A fitted model's guesses for known or invented materials:

Q: What does ML-r²SCAN give for a ZrGa2/Ge(001) Schottky contact?
A: The interface energy per unit area is 0.77 J/m2.

Q: What does ML-r²SCAN give for Ge8Te7Se in R3m (remark: without LO-TO splitting)?
A: The top zone-centre optical mode is 181 cm-1.